Estimated by a model fitted to DFT

Calculations on a film of Fm-3m Rb2Se (110) on I-42d CdSnP2 (110) with ML-r2SCAN+rVV10 yield a work of separation of 0.71 J/m².
Calculations on a film of P6_3/mmc Be (0001) on Pnma PbBr2 (001) with ML-r2SCAN+rVV10 (remark: this method failed a lab check: work of separation) yield a work of separation of 0.33 J/m².
With ML-r2SCAN+rVV10, we obtain for a film of Pnma SrY2O4 (001) on P-3m1 La2O3 (0001) a work of separation of 1.2 J/m².
Calculations on Pm-3m TbZn(100) on Pnma NdBO3(101) with ML-r2SCAN+rVV10 (remark: this method failed a lab check: work of separation) yield a work of separation of 1.81 J/m².